Rough figures, taken from calculations and perturbed at random.

Method: approximate PBE0; property: pair binding energy (positive = bound) for (Ca_Y-V_Y)^4- formed from Ca_Y^1- + V_Y^3-; structure: a complex of a vacancy on the yttrium sublattice and a calcium atom occupying an yttrium lattice site in C-type yttrium oxide (remark: Ca_Y–v_Y(-4) may not be converged); value: about -1.07 eV.
In this work, the impurity energy in bulk germanium relative to bulk silicon for the Ge/Si(001) heterojunction with Pb on an interfacial Ge or Si site (1.69×10¹⁴ per cm²) at the approximate DFT (r2SCAN) level is 0.0 eV.
The approximate hybrid DFT (HSE06) functional places the pair binding energy (positive = bound) for neutral pair from neutral constituents for Ga on Zr's site next to Sr on Zr's site in monoclinic ZrO2 (P21/c) (remark: the host may rearrange around Ga_Zr–Sr_Zr(0); the host may rearrange around Sr_Zr(0)) at about 0.85 eV.
When a complex of a fluorine atom occupying an oxygen lattice site and a boron atom occupying a beryllium lattice site in wurtzite beryllium oxide (remark: B_Be–F_O can rearrange into a lower defect) is treated with approximate PBE0, the trap level E_t − E_v (0/1−) is 8.07 eV.
We report the approximate DFT (r2SCAN) E_m (3D, upper bound) for diffusion of interstitial zinc in α-quartz silica (P3221, charge state +2) as 1.03 eV.
